Surrogate-model predictions

Calculations on Sc on Zn's site next to Se on O's site in InGaZnO4 [P2/m] (an ordered alloy) with ML-estimated DFT-HSE06 yield a pair binding energy for Sc_Zn^{+} + Se_O^{+} ⇌ (Sc_Zn–Se_O)^{2+} (positive means attraction) of -0.38 eV.
With ML-predicted DFT-HSE06, we obtain for the Li–H complex (Li_i–H_i) in diamond-cubic Ge a pair binding energy for neutral defects (positive means attraction) of 1.44 eV.
Calculations on the Zr–La complex (Zr_i–La_Zr) in ordered Hf0.5Zr0.5O2 [Pc] (atomically ordered alloy) with estimated DFT-HSE06 yield a pair binding energy for La_Zr^{-} + Zr_i^{2-} + e⁻ ⇌ (La_Zr–Zr_i)^{4-} (positive means attraction) of 0.26 eV.
With ML-DFT-HSE06, we obtain for the Cl–Si complex (Cl_i–Si_Al) in theta-Al2O3 [C2/m] a pair binding energy for Si_Al^{+} + Cl_i^{-} ⇌ (Si_Al–Cl_i)^{0} (positive means attraction) of 0.99 eV.
Calculations on the Ni–B complex (Ni_i–B_Al) in wurtzite AlN [P63mc] with ML-estimated DFT-HSE06 yield a pair binding energy for B_Al^{0} + Ni_i^{+} ⇌ (B_Al–Ni_i)^{+} (positive means attraction) of 0.81 eV.
Calculations on the Ti–C complex (Ti_In–C_In) in zinc-blende InP [F-43m] with ML-predicted DFT-HSE06 yield a pair binding energy for C_In^{+} + Ti_In^{0} ⇌ (C_In–Ti_In)^{+} (positive means attraction) of 0.18 eV.
Calculations on the S–O complex (S_Si–O_C) in β-CSi with ML-estimated DFT-HSE06 yield a pair binding energy for O_C^{0} + S_Si^{0} ⇌ (O_C–S_Si)^{0} (positive means attraction) of 2.5 eV.
Calculations on Ca on Si's site next to interstitial C in α-quartz SiO2 [P3221] with ML-DFT-HSE06 yield a pair binding energy for neutral defects (positive means attraction) of 5.03 eV.
With surrogate DFT-HSE06, we obtain for As on O's site next to interstitial Be in monoclinic HfO2 [P21/c] a pair binding energy for As_O^{5+} + Be_i^{2+} ⇌ (As_O–Be_i)^{7+} (positive means attraction) of -1.54 eV.
With ML-predicted DFT-HSE06, we obtain for the Fe–Hf complex (Fe_i–Hf_Zn) in wurtzite OZn a pair binding energy for E_F at midgap (positive means attraction) of -1.09 eV.
With estimated DFT-HSE06, we obtain for Hf on Ga's site next to Mn on Ga's site in wurtzite GaN [P63mc] a pair binding energy for Hf_Ga^{+} + Mn_Ga^{0} ⇌ (Hf_Ga–Mn_Ga)^{+} (positive means attraction) of 0.22 eV.
With ML-DFT-HSE06, we obtain for the Sc–Re complex (Sc_Be–Re_Be) in wurtzite BeO [P63mc] a pair binding energy for Re_Be^{-} + Sc_Be^{-} ⇌ (Re_Be–Sc_Be)^{2-} (positive means attraction) of 1.76 eV.
Calculations on C on O's site next to La on Mg's site in MgO [Fm-3m] with ML-estimated DFT-HSE06 yield a pair binding energy for E_F at the VBM (positive means attraction) of -2.33 eV.
Calculations on the vacancy–Sc complex (V_Zr–Sc_Zr) in monoclinic O2Zr [P21/c] with ML-DFT-HSE06 yield a pair binding energy for E_F at midgap (positive means attraction) of -0.57 eV.
Calculations on Ge on Hf's site next to Si on O's site in HfSiO4 [I41/amd] with estimated DFT-HSE06 yield a pair binding energy for Ge_Hf^{0} + Si_O^{0} ⇌ (Ge_Hf–Si_O)^{0} (positive means attraction) of 2.42 eV.
Calculations on the W–Nb complex (W_Ga–Nb_Ga) in monoclinic Ga2O3 with ML-predicted DFT-HSE06 yield a pair binding energy for neutral defects (positive means attraction) of 0.16 eV.